Within ML-r2SCAN+rVV10, P3AsS6 (P21/m) is found to have an elastic stiffness constant C11 of 36 GPa.
Cu2PtZn5 (I4/mmm, No. 139) was studied in ML-r2SCAN meta-GGA, where its elastic stiffness constant C11 equals 195 GPa.
La3Rh8Ti (R3m, No. 160) was studied in ML-r2SCAN meta-GGA, where its elastic stiffness constant C11 equals 228 GPa.
Ba14Be7Ca2P16Zn (Ibam, No. 72) was studied in ML-r2SCAN meta-GGA, where its elastic stiffness constant C11 equals 86 GPa.
Within ML-r2SCAN meta-GGA, Ga3Mn3Ni3Ru11U4Y6 (Ama2, No. 40) is found to have an elastic stiffness constant C11 of 210 GPa.
Within ML-r2SCAN meta-GGA, Co8Ir7Mg4RhY4 (Imm2, No. 44) is found to have an elastic stiffness constant C11 of 232 GPa.
Sc6In4Cu23Rh2Au3 (P3m1) was studied in ML-r2SCAN meta-GGA, where its elastic stiffness constant C11 equals 210 GPa.
RbZn(SeCN)3 (P21/c) was studied in ML-r2SCAN meta-GGA, where its elastic stiffness constant C11 equals 18 GPa.